Estimates, from a fitted model

For each compound: ML-estimated Young's modulus [GPa]; ML-estimated thermal conductivity λ [W/(m K)]
Rh3Al3Y2: 118 19.6
AlH12C3.8Ca0.2N: 16.0 2.51
Sr4Mn6.8Cl1.2Ge15: 93 2.42
La2ON3: 171 4.15
Nb3Si7: 357 25.3
LaAl0.41Ni4.59: 158 20.1
Ti6Lu6SrS22: 93 0.94
Dy0.02Y0.98Rh2B2C (No. 139): 161 22.2
CdTa4C3: 314 24.4
Cr2Ge1.2Si1.8N6: 311 10.2
Zr0.4Ta0.6B2 (No. 191): 544 85
(CH4)2SbCl6: 9.9 1.08
InBMo: 240 27.3
PdB2O2: 94 9.2
TeH14C2N6: 17.3 1.71
Cu2Mn0.1Sc1.9Ge4O13: 127 4.25
PtFeEuS3: 67 1.84
TiGe1.85Al0.15: 195 14.9
Dy2Si2.95Ni0.0174Pd0.8526: 156 11.9
zirconium pyroarsenate: 111 5.6
MnFeSi (Pnma): 243 10.6
Rh3C: 244 22.1
Si0.91Ge0.09: 147 35.4
Ti0.38Ta0.62C: 534 42.4